Estimated by a model fitted to DFT

We ran surrogate HSE06 hybrid DFT on the Al_Ga–Ti_Ga pair in gallium arsenide (GaAs) and found that its binding energy of the complex (neutral defects, energy released on pairing) is -0.01 eV. We ran ML-HSE06 hybrid DFT on the Na_Si–H_i pair in β-silicon nitride (remark: shallow levels aren't counted) and found that its E(-2/-4) - E_VBM is 5.44 eV. When As on O's site next to Fe on Ga's site in beta-Ga2O3 in C2/m is calculated with surrogate HSE06 hybrid DFT (remark: shallow levels aren't counted), the E(+4/+3) - E_VBM is 1.17 eV. We ran ML-predicted HSE06 hybrid DFT on Ca on Hf's site next to Si on Hf's site in HfO2 in Pca21 and found that its binding energy of the complex (neutral defects, energy released on pairing) is 1.41 eV. When interstitial Fe diffusion in rutile germanium dioxide (singly positive) is calculated with ML-r2SCAN meta-GGA, the migration barrier is 0.38 eV. We ran surrogate HSE06 hybrid DFT on the P_Al–Si_N pair in aluminum nitride (AlN) and found that its binding energy of the complex (P_Al^+2 + Si_N^0 -> (P_Al-Si_N)^+2, energy released on pairing) is 1.37 eV. We ran ML-HSE06 hybrid DFT on a B atom occupying a Ga lattice site paired with a vanadium interstitial defect in monoclinic IGZO (InGaZnO4) in P2/m (ordered alloy structure) and found that its binding energy of the complex (B_Ga^0 + vanadium_i^+1 -> (B_Ga-vanadium_i)^+1, energy released on pairing) is 0.98 eV. When the S_O–Si_Y pair in cubic yttrium oxide is calculated with ML-estimated HSE06 hybrid DFT (remark: shallow levels aren't counted), the E(+5/+3) - E_VBM is 0.95 eV. When the P_Ge–N_i pair in germanium (Ge) is calculated with ML-predicted HSE06 hybrid DFT (remark: shallow levels aren't counted), the E(+1/0) - E_VBM is 0.05 eV. When the Ag_Ga–Y_Ga pair in gallium nitride (GaN) is calculated with ML-HSE06 hybrid DFT, the binding energy of the complex (Ag_Ga^-1 + Y_Ga^0 -> (Ag_Ga-Y_Ga)^-1, energy released on pairing) is 0.11 eV. We ran ML-HSE06 hybrid DFT on a vanadium atom occupying a Si lattice site paired with a Cl interstitial defect in 4H-silicon carbide (remark: shallow levels aren't counted) and found that its E_CBM - E(+2/+1) is 2.53 eV. When the V_Si–C_i pair in quartz (silica) in P3221 is calculated with ML-estimated HSE06 hybrid DFT (remark: shallow levels aren't counted), the E(+1/0) - E_VBM is 3.17 eV.